Estimates, from a fitted model

# ML-estimated static dielectric constant
Pb2S3 = 46.4
F9Rb5Ti = 7.3
C2/m ClO4ReYb = 9.2
AlEuHO5W = 13.8
PbTi0.71Hf0.29O3 = 215
AsNbO5 = 12.6
Cl6Cr4Mg3O24 = 5.3
CoLa2O6Sn = 19.7
LaBr2.91I0.09 = 10.5
LiMgPS4 = 8.5
Ca4PrHo3O10 = 19.5
Li3O4Sr = 9.9
CsNb2O7Yb = 28.8
Pnma NaSrCl3 = 7.7
AsBiBrO5Pr = 19.6
B6Ca4O13 = 7.1